Surrogate-model predictions

With surrogate r2SCAN+rVV10, we obtain for a film of cubic PmPo(100) on fcc Cu(111) an interface separation energy of 1.84 J/m2.

Calculations on R-3m Ba2PCl(0001) on R-3m NaHoS2(0001) with surrogate r2SCAN+rVV10 yield an interface separation energy of 0.12 J/m2.

Calculations on a film of hexagonal NbN(101̄0) on hexagonal Cr₂AlC(0001) with surrogate r2SCAN+rVV10 yield an interface separation energy of 3.93 J/m2.

With surrogate r2SCAN+rVV10, we obtain for a film of cubic HoTe(100) on half-Heusler NbFeSb(100) (remark: this method failed a lab check: work of separation) an interface separation energy of 2.01 J/m2.

Calculations on CuAu(101) on Mo-ended MoB2(0001) (rhombohedral MoB2 structure) with surrogate r2SCAN+rVV10 (remark: this method has passed no lab check, and failed one on pairs that react) yield a work of interfacial separation per unit area of 3.72 J/m2.

With surrogate r2SCAN+rVV10, we obtain for a film of body-centered cubic Ta(110) on rhombohedral NaLuS₂(101̄4) (remark: this method failed a lab check: work of separation) an interface separation energy of 1.41 J/m2.

With surrogate r2SCAN+rVV10, we obtain for a film of orthorhombic Ir₂Si(100) on face-centered cubic Rh(100) an interface separation energy of 4.96 J/m2.

Calculations on a film of orthorhombic Ca₂Si(100) on cubic BaZrO₃(100) with surrogate r2SCAN+rVV10 yield an interface separation energy of 1.7 J/m2.

With surrogate r2SCAN+rVV10, we obtain for a film of trigonal HfS₂(0001) on orthorhombic SrCaGe(001) an interface separation energy of 0.93 J/m2.

With surrogate r2SCAN+rVV10, we obtain for P63/mmc Re(0001) on P6/mmm ZrB2(10-11) an interface separation energy of 4.39 J/m2.

Calculations on a film of cubic Fe(110) on hexagonal YSi₂(112̄0) with surrogate r2SCAN+rVV10 yield an interface separation energy of 3.14 J/m2.

With surrogate r2SCAN+rVV10, we obtain for a film of C49 ZrSi₂(001) on NaCl-type InTe(111) an interface separation energy of 1.14 J/m2.

With surrogate r2SCAN+rVV10, we obtain for R-3m PtCoO2(01-12) on Pmn21 WTe2(001) an interface separation energy of 0.7 J/m2.

With surrogate r2SCAN+rVV10, we obtain for a film of tetragonal WSi₂(001) on cubic CoSi₂(111) an interface separation energy of 3.22 J/m2.

Calculations on a film of orthorhombic GdAlO₃(110) on cubic C(111) with surrogate r2SCAN+rVV10 yield an interface separation energy of 1.25 J/m2.

With surrogate r2SCAN+rVV10, we obtain for a film of tetragonal CuMnAs(001) on orthorhombic Na₂PtO₂(011) (remark: this method failed a lab check: work of separation) an interface separation energy of 0.86 J/m2.